Estimated by a model fitted to DFT

According to ML-HSE06, Ag on Hf's site next to N on O's site in Hf0.5Zr0.5O2 in hafnia's polar orthorhombic form, with Hf and Zr in alternate (001) planes (remark: shallow levels aren't counted) has a thermodynamic charge transition level (0/-1) from the valence band of 2.48 eV.